Approximate values from a learned model (not simulated directly):

formula	space group	case	functional	remark	result
K3ScI6	P21/c	-	ML-r2SCAN+rVV10	-	G-modulus 6.1 GPa
cubic Pt3Ge7	Im-3m, #229	neutral V_Ge, Ge-rich	ML-r2SCAN	-	ΔEf -0.12 eV
Cm AlGa3N4(010) [wurtzite (11-20)] on Fm-3m HfN(100)	-	-	ML-r2SCAN+rVV10	this method failed a lab check	work of separation W_sep 2.63 J/m²
cubic ordered Ba0.25Sr0.75F2	Pm-3m, #221	F_i, in the growth that favours it most	ML-r2SCAN with HSE06 band edges	further charges may be stable	defect formation energy E^f for a mid-gap Fermi level -1.14 eV
interface of Cd0.5Zn0.5Se with Al0.3125In0.6875P, pseudomorphic on InP(001)	-	-	ML-HSE06 + spin-orbit coupling	this method failed a lab check	conduction band lineup (second layer measured from the first layer) 0.49 eV
monolayer MoSSe (S side down) on Ni(111)	-	-	ML-r2SCAN+rVV10 with HSE06 band edges	this method failed a lab check	electron barrier height 0.66 eV
amorphous H0.42N0.26B0.26Al0.06 (2.261 g/cc)	-	-	ML-r2SCAN	a learned potential made the glass	total dielectric constant (electronic + ionic) 6.58
film of NbSr on amorphous Al2O3	-	-	ML-r2SCAN	a learned potential made the glass	unrelaxed work of separation 2.35 J/m²
rhombohedral MgAl2Te2S2	R-3m, #166	(10-14) slab	ML-r2SCAN+rVV10	-	surface energy γ 0.49 J/m²
amorphous In0.73Te0.15Nb0.07Ge0.05	-	-	ML-r2SCAN+rVV10	a learned potential made the glass	ΔEf 0.00 eV atom⁻¹
amorphous Ta0.34Hf0.34La0.32O2.01	-	-	ML-r2SCAN+rVV10	a learned potential made the glass	Young's modulus E 102 GPa
Pd(110)–single-layer SnO interface	-	-	ML-r2SCAN+rVV10	-	unrelaxed work of separation W_sep 2.58 J/m²